# Approximate values from a learned model for possibly hypothetical materials (not simulated directly)

Q: What does ML-r²SCAN+rVV10 give for a dilute Sc solute in Bi in P63/mmc?
A: The solution enthalpy referenced to the pure solute element is -0.40 eV.